Estimated by a model fitted to DFT

compound & functional & remark & work of interfacial separation per unit area [J m⁻²] \\
\hline
Hf(0001)/Si-terminated CoSi(111) (FeSi structure) & surrogate r2SCAN+rVV10 & this method has passed no lab check, and failed one on pairs that react & 4.6 \\